Machine-learning estimates, not calculations

When the HfTe$_{5}$ (010)/Pt$_{2}$Si$_{3}$ (0001) interface is calculated with ML-predicted r2SCAN+rVV10, the W$_{sep}$ is 0.87 J/m2.
We ran ML-predicted r2SCAN+rVV10 on the Sm (0001)/YMg (110) interface and found that its W$_{sep}$ is 1.93 J/m2.
We ran ML-predicted r2SCAN+rVV10 on the CoSi (111)/Tl (10$\bar{1}$1) interface and found that its W$_{sep}$ is 2.01 J/m2.
When Fd-3m NdPt2(100) on Cmcm ZrGe2(001) is calculated with ML-predicted r2SCAN+rVV10, the W$_{sep}$ is 2.72 J/m2.
When P-3m1 Mg3Sb2(0001) on R-3m SrNiF6(11-20) is calculated with ML-predicted r2SCAN+rVV10, the W$_{sep}$ is 3.96 J/m2.
When the PrPt$_{2}$ (100)/Mo$_{3}$B$_{2}$ (100) interface is calculated with ML-predicted r2SCAN+rVV10, the W$_{sep}$ is 3.95 J/m2.
We ran ML-predicted r2SCAN+rVV10 on the hexagonal GaN (10$\bar{1}$0)/AgScO$_{2}$ (11$\bar{2}$0) interface and found that its W$_{sep}$ is 2.02 J/m2.
We ran ML-predicted r2SCAN+rVV10 on I-43m Pd16S7(110) on I41/amd Mo2N(001) and found that its W$_{sep}$ is 2.91 J/m2.
We ran ML-predicted r2SCAN+rVV10 on the PaIr$_{3}$ (110)/CaZrO$_{3}$ (001) interface (remark: this method failed a lab check: work of separation) and found that its W$_{sep}$ is 2.4 J/m2.
When the FeNi$_{3}$ (111)/ScSb (100) interface is calculated with ML-predicted r2SCAN+rVV10, the W$_{sep}$ is 2.56 J/m2.
We ran ML-predicted r2SCAN+rVV10 on the NdTe (100)/PbS (100) interface (remark: this method failed a lab check: work of separation) and found that its W$_{sep}$ is 0.73 J/m2.
We ran ML-predicted r2SCAN+rVV10 on the CoB (001)/MoB (001) interface and found that its W$_{sep}$ is 4.87 J/m2.